{"formula": "Pd2Zn2BaO5", "sg": "P222", "xc": "ML-r2SCAN0", "static dielectric constant": 11}